| Formula | Space group | System | Theory | 100 × τ_4ph⁻¹/τ_total⁻¹ for heat-carrying modes |
|---|---|---|---|---|
| P (phosphorus) | Fd-3m | T/K = 300 | ML-r2SCAN | 8.2 |
| Ge2SeS | Pnma | T/K = 300 | ML-r2SCAN | 9.8 |
| C4H8Cl2CoO2 | C2/c | T/K = 300 | ML-r2SCAN+rVV10 | 18.9 |
| CaCuMg14O16 | Pmmm | T/K = 300 | ML-r2SCAN | 6.2 |